# Estimates from a network trained on simulations

crystal	symmetry	case	functional	surface energy per unit area [J/m2]
Sc₆K₂Se₆S₃(0001) surface	P3̄1m	-	ML-r2SCAN+rVV10	0.44
Li5W3O11(OH)	P-1	(20-3) surface	ML-r²SCAN	0.33
Ti₂GeSi₃(101̄) surface	C2	-	ML-r²SCAN	1.76
AlBiY(213̄1) surface	P6̄2m	-	ML-r²SCAN	0.61
AlCu₃Zr₂(101̄3) surface	P6₃/mmc	-	ML-r²SCAN	1.90
GaIrCoY₂(103) surface	Imm2	-	ML-r²SCAN	1.39
CoMo₄Ta₅(110) surface	P4/mmm	-	ML-r²SCAN	2.85
CuTa2O6	Pbcn	(210) surface	ML-r2SCAN+U+rVV10	1.31
NaCaRhCl6	P-31c	(10-10) surface	ML-r2SCAN+rVV10	0.33
W₆VTa₅(010) surface	Immm	-	ML-r²SCAN	3.06
Zn₃PtSr₂(110) surface	Imma	-	ML-r²SCAN	0.69
TbBr (terbium monobromide)	R3̄m	(0001) slab	ML-r2SCAN+D4	0.08
N₂H₉PO₄(010) surface	P2₁/c	-	ML-r²SCAN	0.28
GaPtFe₂(211) surface	F4̄3m	-	ML-r²SCAN	1.83
Sc3BiS6	Ia-3	(332) surface	ML-r²SCAN	0.51
Y2BiAs	R-3m	(01-12) surface	ML-r2SCAN+rVV10	0.92